Approximate values from a learned model for materials that may not exist

Q: What does ML-RPBE give for the (101) surface of ScRhGe in Pnma?
A: The RPBE adsorption energy of C is 2.41 eV.

Task: estimate the ML model of the study of adsorption in HSE06 (starting from r²SCAN's structures) result for tetragonal Tb$_2$AuSb$_4$(110) surface in P$\bar{4}$m2.
Answer: E$_{ads}$ of CO (HSE06) -0.62 eV

Q: What does ML-RPBE give for trigonal LaY$_2$Ge$_9$Pd$_2$Pt(10$\bar{1}$6) surface in P3m1?
A: The RPBE adsorption energy of S is -1.27 eV.

Q: What does ML-RPBE give for tetragonal Zr$_5$TaFe$_4$(110) surface in P4/mmm?
A: The adsorption energy of HCOO calculated with the RPBE functional is -3.11 eV.

Task: estimate the ML-RPBE result for tetragonal CrInGaFeCo$_4$(213) surface in I4/mmm.
Answer: adsorption energy of OH calculated with the RPBE functional -0.66 eV

Task: estimate the ML-RPBE result for tetragonal Ga$_2$NiSb(001) surface in P4/nmm.
Answer: RPBE adsorption energy of O 1.20 eV

Q: What does ML-RPBE give for monoclinic ordered PtGa$_{0.5}$Al$_{0.5}$(100) surface in P2$_1$?
A: The RPBE adsorption energy of H is -0.03 eV.

Task: estimate the ML model of the study of adsorption in HSE06+D4 (starting from r²SCAN's structures) result for rhombohedral Ba$_2$Mg$_2$Zn$_{15}$(01$\bar{1}$2) surface in R$\bar{3}$m.
Answer: ΔE$_{ads}$(OH) at the HSE06-D4 level -1.41 eV